# Estimates from a network trained on simulations for real and hypothetical materials (not first-principles results)

When a Fe9 Ni2 Pd15 Sn2(110) slab [Cmce, orthorhombic] is calculated with ML-r2SCAN, the DFT-r2SCAN adsorption energy of atomic sulfur is -2.0 eV.
We ran ML-r2SCAN on Al1 As1 Li2 S4 [Pmn2<sub>1</sub>, orthorhombic] and found that its E<sub>f</sub> is -1.0 eV/atom.
When In1 K2 Pt2 [Immm, orthorhombic] is calculated with ML-r²SCAN+rVV10 (remark: without LO-TO splitting), the highest-frequency Γ mode without LO–TO splitting is 186 cm^-1.
We ran ML-r2SCAN on Pd2 S1 Sb1 Sc4 [P-6m2, hexagonal] and found that its E<sub>f</sub> is -1.2 eV/atom.
We ran ML-r²SCAN+rVV10 with HSE06 band edges on Fm-3m NaCl(100) on C2/m GaTe(20-1) and found that its barrier height for holes going from the film to the substrate is -2.6 eV.
When the neutral point defect V<sub>S</sub> in Pd1 S6 Ti3 [P-31c, trigonal] (S-rich) is calculated with ML-r2SCAN, the formation enthalpy is 2.1 eV.
When Bi3 Cr3 Eu2 S4 Se1 [P4/mmm, tetragonal] is calculated with ML-r2SCAN, the incompressibility is 53 GPa.
We ran ML-r2SCAN on Se3 Sr2 V1 [Immm, orthorhombic] and found that its E<sub>f</sub> is -1.8 eV/atom.
When a Cu2 Si2 U1(103) slab [I4/mmm, tetragonal] is calculated with ML-r2SCAN, the WF is 4.0 eV.
We ran ML-r2SCAN on an Ag1 F6 Na1 Si1(610) slab [Pnma, orthorhombic] and found that its surface energy is 0.3 J m⁻².
We ran ML-r2SCAN on a Mo1 O6 Sb2(1-10) slab [P-1, triclinic] and found that its IP is 6.6 eV.
We ran ML-r²SCAN+rVV10 on a Co1 Fe5 Ga2(012) slab [Pbam, orthorhombic] and found that its WF is 4.6 eV.
We ran ML-r²SCAN+rVV10 with HSE06 band edges on Cc Cu2GeSe3(010) on F-43m BeTe(110) and found that its barrier height for holes going from the film to the substrate is 0.3 eV.
We ran ML-r²SCAN+rVV10 on BL ScO(OH) (remark: this method failed a lab check) and found that its separation energy per unit area is 0.71 J m⁻².
We ran ML-r2SCAN on Ni3 Rh1 Si4 [Pm, monoclinic] and found that its unscreened plasma frequency is 4.2 eV.
When cerium disulfide (CeS<sub>2</sub>) [P6<sub>3</sub>/mmc, hexagonal] is calculated with ML-r²SCAN+rVV10, the electron effective mass is 24 m0.